Estimated by a model fitted to DFT

| Formula | Case | Method | Diffusion barrier [eV] |
|---|---|---|---|
| SiC | S_C bound to a nearest-neighbour C vacancy carrying total charge +2, 4H | ML-estimated r2SCAN | 4.54 |